Predictions of a model fitted to DFT for known or invented materials (not first-principles results)

Calculations on GaLiTe₂ in No. 122 with ML-r2SCAN and r2SCAN+rVV10 yield a static relative permittivity of 9.0. With ML-r2SCAN and r2SCAN+rVV10, we obtain for CeBr₂Cl₂ in No. 13 a static relative permittivity of 10.1. With ML-HSE06, we obtain for Nb₂LaSrO₃N₃ in No. 1 a static relative permittivity of 58.5. Calculations on Ba₃Li₄P₄ in No. 71 with ML-r2SCAN and r2SCAN+rVV10 yield a static relative permittivity of 18.3. Calculations on Rh₂HfCs₃F₁₃ in No. 125 with ML-r²SCAN yield a static relative permittivity of 6.7. Calculations on CoBa₂Si₂O₇ in No. 113 with ML-r2SCAN+U, with HSE06's ε∞ yield a static relative permittivity of 8.1. Calculations on TaCN₃ in No. 36 with ML-r2SCAN and r2SCAN+rVV10 yield a static relative permittivity of 21.5. Calculations on VCdCs₃Se₅ in No. 12 with ML-r²SCAN yield a static relative permittivity of 8.4. Calculations on CaVO3 in Pnma with ML-PBEsol+U yield a static relative permittivity of 54.0. With ML-r²SCAN, we obtain for In₃Tl₆Ta₃Se₅S₁₀ in No. 9 a static relative permittivity of 19.8. Calculations on Cs9Rb7Na7TlP8 in P21 with ML-r²SCAN yield a static relative permittivity of 15.5. With ML-HSE06+D3, we obtain for GaS in No. 62 a static relative permittivity of 9.0. Calculations on MnBiF₆ in No. 148 with ML-r2SCAN and HSE06 yield a static relative permittivity of 11.0. Calculations on Bi₂SbAsPd₂O₁₀ in No. 58 with ML-r2SCAN+U, with HSE06's ε∞ yield a static relative permittivity of 16.4. With ML-r²SCAN, we obtain for SnAg₂F₆ in No. 164 a static relative permittivity of 8.8. Calculations on Be₂Li₃KF₈ in No. 46 with ML-r²SCAN yield a static relative permittivity of 6.01. With ML-r²SCAN, we obtain for InNbSr₇As₂O₁₆ in No. 12 a static relative permittivity of 25.1. Calculations on NaGeBO3 in P63 with ML-HSE06 yield a static relative permittivity of 5.71. Calculations on Hg2PBr2 in C2/m with ML-r2SCAN and r2SCAN+rVV10 yield a static relative permittivity of 20.8. Calculations on Sr2Mg6Sn3O14 in Pmn21 with ML-r²SCAN yield a static relative permittivity of 14.1. Calculations on La2ThTiO7 in Ima2 with ML-r²SCAN yield a static relative permittivity of 29.1. With ML-r2SCANh, we obtain for C₇H₇NO₆Zn in No. 15 a static relative permittivity of 4.80. Calculations on Ta₂MgO₆ in No. 60 with ML-HSE06 yield a static relative permittivity of 19.1. With ML-r2SCAN and HSE06, we obtain for Ba2AgP5O15 in P21/m a static relative permittivity of 7.3.